Machine-learning estimates, not calculations

Within estimated r²SCAN+rVV10, I4/mcm Cr5B3(001) on Im-3m Mo(110) is found to have a separation work of 6.2 J/m². a cubic Nb3Sn(100)/hexagonal ZrNi3(10-10) junction was studied in estimated r²SCAN+rVV10, where its separation work equals 4.2 J/m². Im-3m Ra(110) on Pm-3m ZrRu(100) was studied in estimated r²SCAN+rVV10, where its separation work equals 2 J/m². Within estimated r²SCAN+rVV10, a fcc Ag(100)/orthorhombic PtGe2(110) junction is found to have a separation work of 1.6 J/m².